1. LuO4Ta in P21/c: ML-HSE06 predicted minimum direct energy gap 5.00 eV
2. AgLaSn2Te4 in P2/m: ML-r2SCAN+rVV10 predicted minimum direct energy gap 0.79 eV
3. HK3Ni2O12Pt4 in R-3m: ML-r2SCAN+U predicted minimum direct energy gap 1.77 eV
4. BiF5In2O2 in Pnma: ML-HSE06 predicted minimum direct energy gap 4.46 eV